ML-r2SCAN meta-GGA predicts that tetragonal Sc₅SbTe₄ in I4/m has a shear elastic modulus of 33.8 GPa.

ML-r²SCAN+rVV10 gives amorphous germanium-antimony-tellurium-sulfur (12 at.% Ge, 13 at.% Sb, 51 at.% Te and 24 at.% S) (remark: a learned potential made the glass) a density ρ of 4.94 g/cm^3.